Output of a DFT surrogate (not calculations):

We ran ML-r²SCAN on hexagonal Ni3CsS4 in P6/mmm and found that its incompressibility is 33.0 GPa.
When 1L-MoSe2 in contact with IrTe2 is calculated with ML-r²SCAN+rVV10 with HSE06 band edges (remark: this method failed a lab check), the n-type Schottky barrier height is 0.98 eV.
When the monoclinic TiO2(010) surface in C2/m (from the bulk band edges) is calculated with ML-HSE, the E_vac − E_VBM is 8.33 eV.
When amorphous In54Si31Sn15 oxide is calculated with ML-r²SCAN (remark: a learned potential made the glass), the low-frequency dielectric constant is 11.7.